Learned estimates of DFT results for real and hypothetical materials (not first-principles results)

* triclinic C26H29NO6(112) slab (space group P1): ML-r2SCAN+rVV10 surface energy 0.1 J/m2
* Ni4Ga5 (space group Immm), (103) surface: ML-r2SCAN+rVV10 surface energy 1.6 J/m2